Calculated results with some random noise added

With approximate HSE06 hybrid DFT, we obtain for a missing oxygen atom paired with a lutetium-for-hafnium substitution in monoclinic HfO<sub>2</sub> (remark: at or just beyond a band edge in HSE06) a (-3/-2) defect level above the top of the valence band of 5.72 eV.